These notes report only estimates from a machine-learned model of what the named methods would give, not calculations or measurements. Some random noise has been added.

The surrogate r2SCAN data give the work of separation (relaxed separated slabs minus the joined interface, per unit area, with the impurity on its preferred side) for a film of Cr(110) on MnP-type NiGe(210) with H at 8.0 atoms per nm² at the interface (remark: not checked against measurements) as 2.28 J/m2.
Going by surrogate HSE06, the neutral-pair binding energy (positive when the pair is more stable than its separate neutral parts) for the nearest-neighbour configuration of one Mo atom in an interstitial position and the Pt_i defect in In0.5Ga0.5As, with In and Ga in alternate (001) planes (the real alloy is mostly random) should be about 1.2 eV.
Entry for a single H atom replacing N immediately neighbouring a single P atom replacing N in wurtzite GaN: surrogate HSE06 binding energy (separated minus paired, all defects neutral) = 0.8 eV.
Checked the surrogate r2SCAN relaxed interfacial work of separation for the Tl(0001)/Ti-ended 211 MAX-type Ti2AlC(0001) interface after the addition of a sheet density of 6.9e14 N atoms per cm² (remark: not checked against measurements) and got about 1.0 J/m².
With surrogate HSE06, the binding energy (cost of moving the two defects far apart, all species neutral) for substitutional Zn on the Be site with In substituting for Be as its nearest neighbour in BeO (P63mc) is 1.4 eV.
